Q: What does ML-r²SCAN+rVV10 give for Tl3CdBr5 (space group I4/mcm)?
A: The SOC-corrected cohesive energy is 2.37 eV per atom.

Task: estimate the ML-r²SCAN+rVV10 result for Ga4Te3Se (space group R-3m).
Answer: SOC-corrected cohesive energy 3.00 eV per atom